Crystal, Theory, Remark, Young's modulus [GPa]
a-Zr7Ge63Te16S14, ML-r2SCAN+rVV10, a learned potential made the glass, 54
a-Al0.57Si0.27Sr0.16O0.622N0.622, ML-r2SCAN+rVV10, a learned potential made the glass, 147
a-Mn24Ge76, ML-r²SCAN, a learned potential made the glass; the modulus is about 15% above a fully relaxed glass's, 74
amorphous Si73Al23W4 oxide, ML-r2SCAN+rVV10, a learned potential made the glass, 70
amorphous Zn90Zr10 oxide, ML-r2SCAN+rVV10, a learned potential made the glass, 93
a-(TiO2)0.734(Nb2O5)0.133(B2O3)0.133, ML-r2SCAN+rVV10, a learned potential made the glass, 94
amorphous In56Al31B13 oxide, ML-r2SCAN+rVV10, a learned potential made the glass, 109
a-(Ga2O3)0.288(ZrO2)0.485(Al2O3)0.227, ML-r2SCAN+rVV10, a learned potential made the glass, 131
a-(In2O3)0.203(SnO2)0.34(ZnO)0.353(Ga2O3)0.105, ML-r2SCAN+rVV10, a learned potential made the glass, 111
a-(ZrO2)0.86(Ta2O5)0.075(HfO2)0.065, ML-r2SCAN+rVV10, a learned potential made the glass, 135
amorphous Ir70La18Ti12 oxide, ML-r2SCAN+rVV10, a learned potential made the glass, 85
a-Al0.91Sc0.09O0.061N0.959, ML-r2SCAN+rVV10, a learned potential made the glass, 227
Fe75Al7Co4B14 metallic glass, ML-r²SCAN, a learned potential made the glass; the modulus is about 15% above a fully relaxed glass's, 158
amorphous Ge71Zn29 oxide, ML-r2SCAN+rVV10, a learned potential made the glass, 63
a-(Ta2O5)0.443(Bi2O3)0.443(TiO2)0.113, ML-r2SCAN+rVV10, a learned potential made the glass, 69
a-(SrO)0.96(TiO2)0.04, ML-r2SCAN+rVV10, a learned potential made the glass, 51.0